Neural-network predictions for known or invented materials (not calculations).

Al1 Ba1 Ga2 Pd2 (space group Cmcm) by ML-r2SCAN → interband ε2 (5 eV) 6.05
Ca2 Mn1 O6 Te1 (space group R3) by ML-r2SCAN+U → Young's modulus 137 GPa
Ga2 Nb1 Pt4 (space group P31m) by ML-r2SCAN → interband ε2 (3 eV) 18.3
As1 Ba2 O6 Sr1 (space group Fm3̄m) by ML-r2SCAN → absorption of a small sphere in water (700 to 1350 nm) 7.99 μm²/μm³
TaIr₃(100) (Pm3̄m)/Sb₂Te(0001) (P3̄m1) by ML-r2SCAN+rVV10 → contact potential 0.76 eV
Ca1 Si1 Zn4 (space group Cmcm) by ML-r2SCAN → resistivity times mean free path 17.2 ×10⁻¹⁶ Ω m²
Co3 Mo2 Ni7 (space group P3̄m1) by ML-r2SCAN → cohesive energy 4.80 eV/atom
B1 Co2 Ru1 Sc1 (space group P4/mmm) by ML-r2SCAN → colour CIELAB (L*) 77.4
RbAg2TaS4 (space group Ama2), (010) surface by ML-r2SCAN → predicted gap at face 2.26 eV
In1 Mg2 S5 Sc1 (space group Cmc2₁) by ML-r2SCAN → electron polaron mass 1.43 m_e
As1 Be1 Ca2 Sb1 (space group Cmc2₁) by ML-r2SCAN+rVV10 shifted to the HSE06 gap → refractive index at 589 nm (along c) 3.64
Ba2IrMgN (space group P4/mmm) by ML-r2SCAN+rVV10 (remark: probably metallic, and in good metals electrons carry most of the heat) → minimum lattice thermal conductivity 0.510 W/(m K)
Nb2VO3(AsO4)3 (space group Cc) by ML-r2SCAN+D4 → Young's modulus 102 GPa
Sr2Au6Si3 (space group Cmc21) by ML-r2SCAN → formation energy with spin-orbit coupling -0.52 eV/atom
Cr1 F10 Nb1 V1 (space group C2/m) by ML-r2SCAN+U → magnon bandwidth 23.6 meV
Co1 O14 P4 V1 (space group I4̄2m) by ML-r2SCAN+U shifted to the HSE06 gap → onset of direct absorption at 10 per μm 2.56 eV